{"formula": "SrPd2Si", "sg": "Pmmn", "xc": "ML-r²SCAN", "estimated band gap [eV]": 0.0}
{"formula": "hexagonal Nd₄NiSi₃O₁₃", "sg": "P6₃, no. 173", "xc": "ML-r²SCAN", "mean lattice thermal conductivity with one isotope of each element at 300 K by the Boltzmann equation in r2SCAN [W/(m K)]": 1.5}
{"formula": "rhombohedral CoAu₂Mo₂Te₅", "sg": "R3̄m, no. 166", "xc": "ML-r²SCAN", "shear modulus [GPa]": 28}
{"formula": "Cs3Ba3H9F20", "sg": "P-1", "xc": "ML-HSE", "electronic permittivity": 2.0}